K4Rb6Be5Se10 (space group Ibam)
functional: ML-r2SCAN+rVV10
shear modulus: 12.5 GPa

amorphous As35Sb14Se35Ti16
functional: ML-r2SCAN+rVV10
remark: a learned potential made the glass
density: 4.85 g/cm³

O2RbYb (space group R-3m)
functional: ML-PBEsol+U
electronic permittivity: 3.89

amorphous Al44Si42Cu14 oxide
functional: ML-r2SCAN+rVV10
remark: a learned potential made the glass
Young's modulus: 94 GPa

Cu2Sn3O8 (space group C2/m), (100) surface
functional: ML-RPBE
adsorption energy of N by RPBE: 3.12 eV

amorphous Ga61Sn21Hf18 oxide
functional: ML-r2SCAN+rVV10
remark: a learned potential made the glass
Young's modulus: 129 GPa

GaMgNaSe5Si (space group P1)
functional: ML-r2SCAN+rVV10
hole mass: 1.73 m_e

antimony(01-12) contact to bismuth oxychloride monolayer
functional: ML-r2SCAN+rVV10
unrelaxed work of separation: 0.26 J/m²